Task: estimate the ML model of a dielectric-dependent hybrid + spin-orbit coupling result for a NaTa0.5Sb0.5O3/BiAl0.25Sc0.75O3 heterostructure, coherently strained to (001)-oriented K0.5Ag0.5TaO3 (remark: this method failed a lab check).
Answer: hole barrier from the first layer into the second -1.33 eV

Q: What does ML-r2SCAN give for IrCu5Ga2 in Pm-3m?
A: The resistivity at 300 K is 12.9 μΩ cm.

Q: What does ML-HSE06 give for orthorhombic SrPbSiO4 in P2_12_12_1, #19?
A: The electronic permittivity is 3.64.

Task: estimate the ML-r2SCAN+rVV10 result for the (010) surface of MgCdPo2 in Pmc21 (from the bulk band edges).
Answer: ionization potential 5.42 eV